These calculated values have been blurred a little, so none is exact

[approximate hybrid DFT (HSE06)] 4H-silicon carbide (space group P6_3mc), complex formed by vanadium at the Si position and As at the Si position: binding energy for Fermi level in the middle of the gap (positive = bound) = 0.36 eV